# Predictions of a model fitted to DFT

Formula; Symmetry; System; Theory; Remark; Ionization energy [eV]
Dy₂O₃ (100); Pbcn; -; ML-r²SCAN; 4f levels left out; 4.74
Cs₂NiO₂ (112); I4/mmm; -; ML-r²SCAN; -; 3.50
Al₄InGeTe₁₀Au (100); I4̄; -; ML-r²SCAN; -; 5.23
AgLuTa₂O₇ (010); Imma; -; ML-r²SCAN; -; 5.68
YI₃ (110); Cmcm; -; ML-r2SCAN+rVV10; -; 6.33
CaBrCl (001); Pnma; -; ML-r²SCAN; -; 7.72
CuScSeS (0001); P3m1; -; ML-r2SCAN+rVV10; -; 5.25
K₂PbO₃ (010); Cmc2₁; -; ML-r2SCAN+rVV10; -; 3.89
Na₂BrF (120); F222; -; ML-r²SCAN; -; 6.07
FeSe(SSe₄); P1̄; (101)-oriented surface; ML-r²SCAN; -; 5.08
CuCr3S5; Pna21; (010) surface; ML-r²SCAN; -; 5.53
K₂As₃ (111); Fmmm; -; ML-r²SCAN; -; 3.07
Fe(C₃H₆O)₂(SCN)₂ (001); P1̄; -; ML-r2SCAN+rVV10; -; 3.64
Ga2AsP; P-4m2; (112) surface; ML-r2SCAN+rVV10; -; 5.37
Li2PtO3; C2/m; (10-1) surface; ML-r2SCAN+rVV10; -; 5.14
Zn₃Se₂S (100); Cmc2₁; -; ML-r2SCAN+rVV10; -; 6.24
Na₂MnCl₄ (111); Pbam; -; ML-r²SCAN; -; 5.84
In₂SiO₅ (001); C2/c; -; ML-r²SCAN; -; 7.07
LiURuO₆ (112̄0); P3̄1c; -; ML-r²SCAN; -; 6.58
Sr₂CuFeO₃Te (001); P4/nmm; -; ML-r²SCAN; -; 4.06
Hf5S4N4; F-43m; (110) surface; ML-r²SCAN; -; 5.81
LiGaThCl₆ (201̄); P2₁; -; ML-r2SCAN+rVV10; -; 6.96
CdMgSe₂ (112̄0); R3m; -; ML-r2SCAN+rVV10; -; 6.20
CaZnOSe (120); Pnma; -; ML-r2SCAN+rVV10; -; 5.14
Si3Te4; P212121; (011) surface; ML-r2SCAN+rVV10; -; 5.14
Sr3As2; I213; (321) surface; ML-r2SCAN+rVV10; -; 3.01
KNaO₂ (101̄1); P6₃/mmc; -; ML-r²SCAN; -; 2.01
GaNbO₄ (111̄); C2/c; -; ML-r²SCAN; -; 7.50
ScInFe₂N₄ (201̄); Pm; -; ML-r2SCAN+rVV10; -; 4.39
In₂AlAsP₂ (012); P2; -; ML-r2SCAN+rVV10; -; 5.51
K₂Nb₃SbO₁₁ (001); C2; -; ML-r²SCAN; -; 5.95
Hf₅SnO₁₂ (110); Pca2₁; -; ML-r²SCAN; -; 6.61